# Approximate values from a learned model for materials that may not exist

Q: What does ML-r2SCAN give for K₃Sr₂H₇ (space group I4/mmm)?
A: The static dielectric constant is 9.5.

Q: What does ML-r²SCAN+rVV10 give for Sb₂N₅F₁₁ (space group C2/c)?
A: The bulk modulus is 14.4 GPa.

Task: estimate the ML-r²SCAN+rVV10 result for a Pb₆H₆CuN₈O₄(1 0 -2) slab (space group P2₁/c) (from the bulk band edges).
Answer: ionization potential 4.36 eV

Task: estimate the ML-r2SCAN result for a Ga₃AlN₄(1 1 0) slab (space group Cm).
Answer: surface energy 2.06 J/m2

Task: estimate the ML-r2SCAN result for an Y₁₀O₁₀TeSe₄(01-15) slab (space group P-3m1).
Answer: ionization potential 4.09 eV

Task: estimate the ML-r2SCAN result for Nb6C5 on Si(110).
Answer: interface energy 0.94 J/m²

Task: estimate the ML-r²SCAN+rVV10 result for P63/mmc VP(10-10) on P63/mmc AuSn(10-10), fit 2 (remark: this method failed a lab check).
Answer: work of separation 1.41 J/m²

Q: What does ML-r²SCAN+rVV10 give for Ba₃Ag₂Sn₂P₄ (space group P-3m1)?
A: The bulk modulus is 51.5 GPa.

Q: What does ML-r2SCAN give for Ag₃AuO₂ (space group R-3m)?
A: The static dielectric constant is 8.5.

Task: estimate the ML-r²SCAN+rVV10 result for C2/m Ga2O3(100) on Pnnm FeSe2(010) (remark: this method failed a lab check).
Answer: work of separation 0.43 J/m²

Task: estimate the ML-r²SCAN+rVV10 result for bilayer HgSeO₃(H₂O) (remark: this method failed a lab check).
Answer: work of separation 0.324 J/m²

Task: estimate the ML-r²SCAN with HSE06 band edges result for interstitial C in Ba2Nb2O7 (space group Cmc21) (in the growth that favours it most) (remark: further charges may be stable).
Answer: formation energy with Fermi level in mid gap -0.60 eV

Q: What does ML-r²SCAN+rVV10 with HSE06 band edges give for tetragonal TaAs (001)/c-BN (100) (remark: this method failed a lab check)?
A: The electron barrier is 3.04 eV.

Task: estimate the ML-r²SCAN+rVV10 result for SrCaMgSbP (space group Cmc2₁).
Answer: bulk modulus 44.0 GPa

Q: What does ML-r²SCAN+rVV10 give for NiPd₅ (space group P-3m1)?
A: The shear modulus is 64 GPa.

Task: estimate the ML-r2SCAN result for glassy Sn₂₂.₇Si₁₀.₇O₆₆.₇ (remark: a learned potential made the glass).
Answer: static dielectric constant 10.6

Q: What does ML-r2SCAN give for a PbSb₂O₄(0 0 1) slab (space group P2₁/c)?
A: The surface energy is 0.14 J/m2.

Task: estimate the ML-HSE06 result for O-site Cl (Cl_O) in SrY₂O₄ (space group Cmcm) (remark: further charges may be stable).
Answer: transition level above valence band (+1/0) 4.69 eV

Q: What does ML-r2SCAN give for NiPdGe (space group P4/nmm)?
A: The estimated band gap is 0.00 eV.

Task: estimate the ML-r2SCAN result for the sulfur–germanium anti-site defect pair in Sr₂SGe₃ (space group Fmmm) (charge: 0).
Answer: energy to exchange two nearby atoms 1.79 eV

Task: estimate the ML-r²SCAN and HSE06 result for Sn(IO₃)₂ (space group P2₁).
Answer: static dielectric constant 11.5

Q: What does ML-r2SCAN give for AlTa₃N₆ (space group P-4m2)?
A: The hole mass is 0.88 m_e.

Q: What does ML-r2SCAN give for Sn2GeSeS4 (space group P21)?
A: The electronic permittivity by r2SCAN is 7.41.

Task: estimate the ML-r2SCAN result for BaCu₄Al (space group Cmmm).
Answer: plasma frequency 5.22 eV